| Compound | Functional | Remark | Change in threshold voltage [V] |
|---|---|---|---|
| amorphous SiO2/HfO2 interface with 10.9×10¹⁴ zirconium atoms per cm² added as an oxide layer | ML-r2SCAN meta-GGA | a learned potential made the glass; this method failed a lab check; the HfO2 is largely crystalline | -0.091 |